Surrogate-model predictions

[ML-estimated HSE06] corundum (Al2O3), Be_i-Cu_i pair: energy lowering upon pairing, Be_i(0) + Cu_i(-1) → Be_i–Cu_i(-1) = 1.05 eV
[surrogate HSE06] zircon-type HfSiO4, complex of Nb at a Hf site and Nb in place of one Hf atom: pair binding energy at total charge -3 = -0.07 eV
[ML-estimated HSE06] cubic diamond (C), F_C-Sn_C pair (remark: shallow levels aren't counted): energy of the 0/-1 transition above the valence band top = 2.96 eV
[ML-estimated HSE06] alpha-Ge, complex of S substituting for Ge and Cr at a site normally held by Ge at nearest-neighbour separation: binding energy of the complex formed via Cr_Ge(0) + S_Ge(0) → Cr_Ge–S_Ge(0) = 0.77 eV